formula & method & remark & result \\
\hline
Ge$_{38}$Sb$_{10}$Te$_{15}$Se$_{37}$ glass (at.%) & ML-r2SCAN+rVV10 & a learned potential made the glass & formation energy relative to the pure elements -0.07 eV/atom \\
amorphous Si71B17Al7La5 oxide & ML-r2SCAN+rVV10 & a learned potential made the glass & formation energy relative to the pure elements -2.96 eV/atom \\
(P$_2$O$_5$)$_{0.493}$(SiO$_2$)$_{0.507}$ glass & ML-r2SCAN with HSE06's shift & a learned potential made the glass; this method failed a lab check & estimated Tauc gap energy E$_T$ 7.53 eV \\
TaOF$_3$ (2L) & ML-r2SCAN+rVV10 & this method failed a lab check & energy per unit area required to separate the layers 0.387 J m-2 \\